Surrogate-model predictions

- rutile titanium(IV) oxide, Cu–B defect pair (Cu_{i}–B_{Ti}): estimated HSE E_bind for (B_{Ti}-Cu_{i})′ from B_{Ti}′ + Cu_{i}^× (positive means attraction) 0.78 eV
- wurtzite AlN (P63mc), Na on Al's site next to Ti on Al's site: ML-predicted HSE E_bind for Fermi energy at the valence band edge (positive means attraction) 0.02 eV
- alpha-beryllium monoxide, N–Li defect pair (N_{i}–Li_{i}): ML-HSE E_bind for neutral defects (positive means attraction) 6.32 eV
- disilicon dinitride oxide (Si2N2O) (Cmc2_1, #36), F–Li defect pair (F_{i}–Li_{Si}): ML-HSE E_bind for (Li_{Si}-F_{i})^× from Li_{Si}^× + F_{i}^× (positive means attraction) 2.31 eV
- ferroelectric orthorhombic hafnium(IV) oxide, Re–B defect pair (Re_{Hf}–B_{Hf}): ML-predicted HSE E_bind for (B_{Hf}-Re_{Hf})′′′ from B_{Hf}′ + Re_{Hf}′′ (positive means attraction) 0.21 eV
- 2H-moly disulfide, Sr–P defect pair (Sr_{Mo}–P_{Mo}): estimated HSE E_bind for (P_{Mo}-Sr_{Mo})′′ from P_{Mo}′ + Sr_{Mo}′ (positive means attraction) 0.69 eV
- zirconium(IV) silicate (ZrSiO4) (I4_1/amd, #141), Li–N defect pair (Li_{i}–N_{O}): ML-predicted HSE E_bind for (N_{O}-Li_{i})^•••••• from N_{O}^••••• + Li_{i}^• (positive means attraction) -1.27 eV
- elemental silicon-I, Be–Se defect pair (Be_{i}–Se_{Si}): ML-HSE E_bind for (Se_{Si}-Be_{i})^•• from Se_{Si}^•• + Be_{i}^× (positive means attraction) 0.82 eV
- alpha-tin(II) oxide, F–Cl defect pair (F_{O}–Cl_{O}): ML-estimated HSE E_bind for Fermi energy at mid-gap (positive means attraction) -0.12 eV
- beta-trisilicon tetranitride, H–Cr defect pair (H_{i}–Cr_{i}): ML-predicted HSE E_bind for (Cr_{i}-H_{i})^••• from Cr_{i}^•• + H_{i}^• (positive means attraction) -1.14 eV
- 4H-carborundum, Sc–Cl defect pair (Sc_{Si}–Cl_{C}): ML-estimated HSE E_bind for (Cl_{C}-Sc_{Si})^× from Cl_{C}^• + Sc_{Si}′ (positive means attraction) 1.4 eV
- B4 zinc monoxide, Ni–Na defect pair (Ni_{i}–Na_{Zn}): ML-HSE E_bind for (Na_{Zn}-Ni_{i})^• from Na_{Zn}′ + Ni_{i}^•• (positive means attraction) 1.52 eV
- quartz-type germanium(IV) oxide, Na–N defect pair (Na_{i}–N_{i}): ML-estimated HSE E_bind for Fermi energy at the conduction band edge (positive means attraction) 1.55 eV
- monoclinic ZrO2 (P21/c), Ba on Zr's site next to Lu on Zr's site: ML-estimated HSE E_bind for Fermi energy at the conduction band edge (positive means attraction) -0.25 eV
- CuAu-type In0.5Ga0.5As, Ge–Ga defect pair (Ge_{In}–Ga_{As}), alloy with ordered site occupancy: surrogate HSE E_bind for (Ga_{As}-Ge_{In})^× from Ga_{As}′ + Ge_{In}^• (positive means attraction) 0.86 eV
- ordered Hf0.5Zr0.5O2 (Pc, #7), Si–Fe defect pair (Si_{Hf}–Fe_{Zr}), alloy with ordered site occupancy: ML-predicted HSE E_bind for (Fe_{Zr}-Si_{Hf})′′′′ from Fe_{Zr}′′ + Si_{Hf}′′ (positive means attraction) -0.24 eV
- zinc-blende GaAs (F-43m), La on Ga's site next to Si on Ga's site: ML-estimated HSE E_bind for Fermi energy at mid-gap (positive means attraction) 0.13 eV
- α-aluminum(III) oxide, F–As defect pair (F_{i}–As_{O}): surrogate HSE E_bind for (As_{O}-F_{i})^•••• from As_{O}^••• + F_{i}^• (positive means attraction) 3.17 eV
- zinc-blende ZnSe (F-43m), Mo on Zn's site next to P on Se's site: ML-HSE E_bind for (Mo_{Zn}-P_{Se})′ from Mo_{Zn}^× + P_{Se}′ (positive means attraction) 0.35 eV
- cubic diamond (carbon), Cl–C defect pair (Cl_{i}–C_{i}): ML-estimated HSE E_bind for (C_{i}-Cl_{i})^• from C_{i}^× + Cl_{i}^• (positive means attraction) 3.74 eV
- beta-Ga2O3 (C2/m), Hf on Ga's site next to Si on Ga's site: ML-estimated HSE E_bind for neutral defects (positive means attraction) -0.28 eV
- zinc-blende aluminium arsenide, vacancy–Zr defect pair (V_{Al}–Zr_{Al}): ML-predicted HSE E_bind for (Zr_{Al}-V_{Al})^• from Zr_{Al}^• + V_{Al}^× (positive means attraction) 0.36 eV
- hafnon (hafnium(IV) silicate), Na–Be defect pair (Na_{Si}–Be_{Si}): ML-estimated HSE E_bind for (Be_{Si}-Na_{Si})^•• from Be_{Si}^• + Na_{Si}^• (positive means attraction) 1.82 eV
- wurtzite GaN (P63mc), Ge on Ga's site next to Zn on Ga's site: estimated HSE E_bind for Fermi energy at the valence band edge (positive means attraction) 0.18 eV